{"compound": "LiCa5O2(SeO3)2Cl3", "space_group": "Pnma", "method": "ML-r2SCAN+U", "predicted band gap E_g [eV]": 4.91}
{"compound": "In0.5625Ga0.4375P0.375Sb0.625/GaAs0.125Sb0.875 on GaSb(110)", "method": "ML-HSE06+SOC", "remark": "this method failed a lab check", "valence band offset (first layer relative to the second layer) [eV]": -0.21}
{"compound": "La3GaO6", "space_group": "Cmc2_1", "method": "ML-r2SCANh", "electronic part of the relative permittivity (ε_el)": 3.84}
{"compound": "ML BiOCl in contact with In (001)", "method": "ML-r2SCAN+rVV10", "work per unit area to rigidly separate the interface [J/m²]": 0.27}
{"compound": "Ca0.5Pb0.5Hf0.25Sn0.75O3/LaScO3 on K0.5Na0.5TaO3(001)", "method": "an ML model of a dielectric-dependent hybrid+SOC", "remark": "this method failed a lab check", "conduction band offset (second layer relative to the first layer) [eV]": 1.30}
{"compound": "CuInAl4Se8", "space_group": "C2", "method": "ML-r2SCAN", "elastic shear modulus [GPa]": 24.4}
{"compound": "La0.5Bi0.5Al0.75Sc0.25O3–BaTiO3 heterointerface, coherently strained to (001)-oriented SrTiO3", "method": "an ML model of a dielectric-dependent hybrid+SOC", "remark": "this method failed a lab check", "conduction band offset (second layer relative to the first layer) [eV]": -1.24}
{"compound": "LaLuO3/AgTaO3 on BiScO3(001)", "method": "an ML model of a dielectric-dependent hybrid+SOC", "remark": "this method failed a lab check", "conduction band offset (second layer relative to the first layer) [eV]": -3.17}